compound, functional, remark, electron barrier height [eV]
RuO2(101) contact on InSe(0001) (P-6m2), ML-r2SCAN+rVV10 with HSE06 band edges, this method failed a lab check, 0.32
Nb5Se4(110) contact on V2MoO8(010), ML-r2SCAN+rVV10 with HSE06 band edges, this method failed a lab check, -0.07
Fm-3m HfB12(110) on F-43m BeS(110), ML-r2SCAN+rVV10 with HSE06 band edges, this method failed a lab check, 1.48
Ta2Se(001) contact on TaON(11-1), ML-r2SCAN+rVV10 with HSE06 band edges, this method failed a lab check, 0.25
Pt(110) contact on RuAl2(001), ML-r2SCAN+rVV10 with HSE06 band edges, this method failed a lab check, 0.88
Fd-3m TiW(100) [bcc (100)] on I-43d Th3P4(100), ML-r2SCAN+rVV10 with HSE06 band edges, this method failed a lab check, -0.22
NbAs2(20-1) contact on GaS(0001), ML-r2SCAN+rVV10 with HSE06 band edges, this method failed a lab check, 1.13
Cu2SnTe3(010) contact on rhombohedral MoS2(0001), ML-r2SCAN+rVV10 with HSE06 band edges, this method failed a lab check, 0.53
MgPd(110) contact on ZnGeP2(110), ML-r2SCAN+rVV10 with HSE06 band edges, this method failed a lab check, 1.04
Fm-3m Pd(111) on R-3m RbTbSe2(10-14), ML-r2SCAN+rVV10 with HSE06 band edges, this method failed a lab check; 4f levels left out, 1.10
I4/m Zr5Te4(110) on I41/amd CaCrO4(110), ML-r2SCAN+rVV10 with HSE06 band edges, this method failed a lab check, 0.32
Zn(0001) contact on Cu2ZnGeTe4(001), ML-r2SCAN+rVV10 with HSE06 band edges, this method failed a lab check, 0.07
CoSi2(110) contact on CsICl2(01-12), ML-r2SCAN+rVV10 with HSE06 band edges, this method failed a lab check, 2.05
Pnnm NiSb2(110) on I-42m Cu2CdSnS4(001), ML-r2SCAN+rVV10 with HSE06 band edges, this method failed a lab check, 0.24
Au(110) contact on Ag2BaSnSe4(010), ML-r2SCAN+rVV10 with HSE06 band edges, this method failed a lab check, 0.78
Pm-3m YAg(100) on Fm-3m NaI(100), ML-r2SCAN+rVV10 with HSE06 band edges, this method failed a lab check, 0.59
Ni2Si(101) contact on Ca2GeO4(100), ML-r2SCAN+rVV10 with HSE06 band edges, this method failed a lab check, 1.72
P63/mmc NiSb(10-11) on Cmc21 Tl2Se3(010), ML-r2SCAN+rVV10 with HSE06 band edges, this method failed a lab check, 0.11
P4/nmm Ta2Se(001) on P4/nmm SnO(001), ML-r2SCAN+rVV10 with HSE06 band edges, this method failed a lab check, -0.24
"PtTe2(0001) contact on PbSe(100), coincidence cell 2", ML-r2SCAN+rVV10 with HSE06 band edges, this method failed a lab check, 0.09
Cu(111) contact on YF3(111), ML-r2SCAN+rVV10 with HSE06 band edges, this method failed a lab check, 4.03
Sr3SnO(110) contact on trigonal SiO2(10-10), ML-r2SCAN+rVV10 with HSE06 band edges, this method failed a lab check, 2.48
Cmcm Zr3AlN(001) on Fm-3m Na2Te(110), ML-r2SCAN+rVV10 with HSE06 band edges, this method failed a lab check, 0.28
Ti2AlC(0001) contact on Lu2Sn2O7(110), ML-r2SCAN+rVV10 with HSE06 band edges, this method failed a lab check, 0.70